ML estimates for known or invented materials (not calculations):

With ML-r²SCAN+rVV10 with HSE06 band edges, we obtain for the TiN (001)–ZnWO4 (010) (wolframite structure) interface an electron injection barrier of 0.2 eV.
Calculations on Ni3Ga2Si3O12 (space group Ia-3d) with ML-DFT-r2SCAN yield a CBM effective mass of 9 m_e.